Approximate values: calculated results with some random noise added.

The CBO (second layer − the first layer) obtained with approximate HSE06 + spin-orbit coupling for InAs0.9375Sb0.0625/Al0.1875Ga0.8125Sb grown on InAs(001) is about 1.03 eV.
Note on Sn_Ge or Sn_Si at the Si0.5Ge0.5/Si(001) interface (0.84×10¹⁴ per cm²) (remark: the alloy is an ordered stand-in): ΔE_seg (Si0.5Ge0.5 bulk → interface) with approximate r²SCAN is -0.06 eV.
The segregation energy E_seg from the bulk obtained with approximate HSE06 + spin-orbit coupling for the Sb-for-Si substitution at plane 3, site 1 (4-fold coordinated by Si) in a-Ti0.50Si0.50-on-Si contact sample 14 (remark: the film changed) is about -0.88 eV.
Method: approximate r2SCAN (Ansatz, on a learned potential's structure, mesh ang: 45); property: segregation energy per point defect; structure: the Cu Σ5(210) GB (structure 2) co-doped with C (interstitial site 2) and O (loose substitutional site); value: -0.87 eV.
Property: free energy of grain boundary segregation; system: indium in nickel at 550 K; approximate r²SCAN value: -0.95 eV.
In the case of Fe_i migration in BN (#216, zinc-blende, q=0, unpaired electrons: 2), the migration barrier for 3D percolation from approximate r²SCAN is 1.23 eV.
The acceptor level (0/-1) above E_v obtained with approximate r²SCAN for a substitutional Be impurity at the Si site neighboring a substitutional As impurity at the Si site in 4H-SiC (#186) is 0.2 eV.
Method: approximate HSE; property: pair binding energy (neutral pair from neutral constituents, positive means attraction); structure: a substitutional W impurity at the In site neighboring a substitutional Si impurity at the In site in bixbyite In2O3; value: about 0.2 eV.
What does approximate HSE give for the pair binding energy (Fermi level at the host's own trapped hole's level, positive means attraction) of Al on Ga's site next to S on O's site in beta-Ga2O3 (C2/m) (remark: Al_Ga–S_O(+6) can rearrange into a lower defect; Al_Ga–S_O(+6) may not be converged; the host may rearrange around Al_Ga–S_O(+6); S_O(+4) may not be converged; the host may rearrange around S_O(+4))? 0.9 eV.
For the W Σ3(112) grain boundary with P substituted at the loose site, the segregation energy per point defect expected from approximate r2SCAN (Ansatz, on a learned potential's structure, mesh ang: 24, spin orbit: True) is about -1.35 eV.
With exchange and correlation described by approximate r²SCAN, the lowest energy found relative to the nearest-neighbour configuration for defects 4.93 Å apart in charge state +2 for a substitutional F impurity at the O site neighboring a substitutional F impurity at the O site in zircon (ZrSiO4) is about -0.29 eV.
When In in place of Al or Ga at the interface of AlAs on GaAs(001) (1.56×10¹⁴ per cm²) is treated with approximate r²SCAN, the band offset shift (AlAs − GaAs) is about 0.0 eV.
